# A fitted model's guesses for real and hypothetical materials (not first-principles results)

ML-HSE06 + SOC gives the interface of GaAsSb (6.25% Sb) with GaAs on a (001) GaP substrate (remark: this method failed a lab check) an electron barrier from the first layer into the second of 0.06 eV.
ML-HSE06 + SOC gives the interface of AlGaAs (43.75% Al) with In₀.₁₂₅Al₀.₈₇₅P₀.₆₂₅Sb₀.₃₇₅ on a (001) ZnSe substrate (remark: this method failed a lab check) an electron barrier from the first layer into the second of -0.36 eV.
ML-HSE06 + SOC gives Al0.1875Ga0.8125As/AlAs0.625Sb0.375 on GaAs(001) (remark: this method failed a lab check) an electron barrier from the first layer into the second of -0.10 eV.
ML-HSE06 + SOC predicts that GaAs0.6875Sb0.3125/In0.9375Ga0.0625P on AlP(001) (remark: this method failed a lab check) has an electron barrier from the first layer into the second of -0.26 eV.
ML-HSE06 + SOC predicts that In0.5625Ga0.4375As0.125P0.875/Si0.5625Ge0.4375 on GaAs(001) (remark: this method failed a lab check) has an electron barrier from the first layer into the second of -0.30 eV.
ML-HSE06 + SOC predicts that the interface of InAlAs (75% In) with Al₀.₇₅Ga₀.₂₅As₀.₄₃₇₅Sb₀.₅₆₂₅ on a (001) GaAs₀.₃₁₂₅Sb₀.₆₈₇₅ substrate (remark: this method failed a lab check) has an electron barrier from the first layer into the second of 0.87 eV.
ML-HSE06 + SOC predicts that the interface of SiGe (65.625% Ge) with SiGe (50% Ge) on a (001) Si₀.₉₃₇₅Ge₀.₀₆₂₅ substrate (remark: this method failed a lab check) has an electron barrier from the first layer into the second of -0.06 eV.
ML-HSE06 + SOC gives the interface of In₀.₃₁₂₅Ga₀.₆₈₇₅As₀.₆₈₇₅P₀.₃₁₂₅ with InAlAs (6.25% In) on a (001) In₀.₁₂₅Ga₀.₈₇₅Sb substrate (remark: this method failed a lab check) an electron barrier from the first layer into the second of 0.61 eV.
ML-HSE06 + SOC gives the interface of In₀.₁₂₅Al₀.₈₇₅As₀.₇₅P₀.₂₅ with In₀.₁₈₇₅Al₀.₁₂₅Ga₀.₆₈₇₅As₀.₈₁₂₅P₀.₁₈₇₅ on a (001) In₀.₃₇₅Al₀.₆₂₅As substrate (remark: this method failed a lab check) an electron barrier from the first layer into the second of -0.20 eV.
ML-HSE06 + SOC gives the interface of ZnMgSe (68.75% Zn) with In₀.₁₈₇₅Al₀.₈₁₂₅As₀.₇₅Sb₀.₂₅ on a (110) In₀.₃₁₂₅Ga₀.₆₈₇₅As substrate (remark: this method failed a lab check) an electron barrier from the first layer into the second of 0.28 eV.
ML-HSE06 + SOC gives the interface of In₀.₅₆₂₅Al₀.₁₈₇₅Ga₀.₂₅P with AlP on a (110) GaAs substrate (remark: this method failed a lab check) an electron barrier from the first layer into the second of -0.39 eV.
ML-HSE06 + SOC predicts that the interface of GaAsP (25% P) with AlAs on a (001) In₀.₁₈₇₅Al₀.₈₁₂₅As₀.₈₁₂₅Sb₀.₁₈₇₅ substrate (remark: this method failed a lab check) has an electron barrier from the first layer into the second of 0.17 eV.
ML-HSE06 + SOC predicts that the interface of ZnO with AlGaN (25% Al) on a (0001) In₀.₁₂₅Al₀.₈₇₅N substrate (remark: this method failed a lab check) has an electron barrier from the first layer into the second of 0.68 eV.
ML-HSE06 + SOC gives In0.125Ga0.875As/AlAs0.875P0.125 on GaAs(001) (remark: this method failed a lab check) an electron barrier from the first layer into the second of 0.19 eV.
ML-HSE06 + SOC gives the interface of AlAsSb (25% Sb) with AlGaSb (18.75% Al) on a (110) InP substrate (remark: this method failed a lab check) an electron barrier from the first layer into the second of -0.03 eV.
ML-HSE06 + SOC predicts that the interface of AlAs with Al₀.₉₃₇₅Ga₀.₀₆₂₅As₀.₇₅P₀.₂₅ on a (001) Ge substrate (remark: this method failed a lab check) has an electron barrier from the first layer into the second of -0.10 eV.